Learned estimates of DFT results for possibly hypothetical materials (not calculations)

We ran ML-r²SCAN+rVV10 on Si10H8F3PO [P-1] and found that its bulk over shear modulus is 1.77.

We ran ML-DFT-r2SCAN on B3 Ru1 [Cmcm] and found that its bulk over shear modulus is 1.64.